La1 Rh4 Sr1 (space group F-43m) | ML-r²SCAN | reflectance at 650 nm: 68.8 %
As5 B2 Li2 Mg1 Na1 Si1 (space group P-1) | ML-r2SCANh, of the electrons alone, at long wavelengths | optical birefringence: 0.507
GdZnCd3Ge2Rh2 (space group Pmmn), neutral Zn vacancy, Zn-rich | ML-r²SCAN | formation energy before relaxation: 1.40 eV
Cu1 Hg1 (space group P4/mmm) | ML-r²SCAN | volume-normalized absorption cross section of a small nanosphere in water (400–700 nm): 17.0 μm²/μm³
Rh1 Sn1 Sr2 (space group P4/mmm) | ML-r²SCAN | imaginary part of the interband dielectric function at 1.5 eV: 14.8
Cu3 O5 Zn2 (space group Immm) | ML-r2SCAN+U | maximum sphere-projected spin moment: 0.66 Bohr magnetons
Cs2 In1 O5 V1 (space group C2/c), at T = 300 K | ML-r²SCAN | frequency ω at which the normalized cumulative κ$_{L}$ reaches 50%: 34.7 cm-1
Bi1 Br1 Cl2 (space group C2/m) | ML-r2SCAN with spin–orbit coupling | spin-orbit-induced spin splitting in the conduction band: 0.0 meV